Surrogate-model predictions for possibly hypothetical materials

| Crystal | Symmetry | Functional | Resistivity at 300 K [μΩ cm] |
|---|---|---|---|
| Be<sub>4</sub>BN<sub>2</sub> | #164 | ML-DFT (r2SCAN) | 18.0 |
| Na<sub>3</sub>YMg<sub>9</sub>Zn<sub>8</sub> | #44 | ML-DFT-PBEsol | 20.1 |
| BaSi<sub>6</sub>Mo<sub>4</sub>Pd<sub>6</sub> | #22 | ML-DFT (r2SCAN) | 111 |
| Tc<sub>4</sub>O<sub>3</sub>Al<sub>17</sub> | #150 | ML-DFT-PBEsol | 54 |
| yttrium hexaboride (YB<sub>6</sub>) | #223 | ML-DFT (r2SCAN) | 11.6 |
| GaTe<sub>3</sub>Ge<sub>8</sub> | #10 | ML-DFT (r2SCAN) | 56 |
| BaGaGe | #194 | ML-DFT-PBEsol | 110 |
| FeNi2Si2 | I4/mmm | ML-DFT (r2SCAN) | 15.2 |
| Lu<sub>2</sub>Mg<sub>2</sub>Cd | #115 | ML-DFT (r2SCAN) | 23.8 |
| Cs<sub>2</sub>U<sub>3</sub>Te<sub>6</sub> | #12 | ML-DFT-PBEsol | 193 |
| TiSn<sub>3</sub> | #221 | ML-DFT (r2SCAN) | 43.2 |
| La5TaN6 | C2/m | ML-DFT (r2SCAN) | 52 |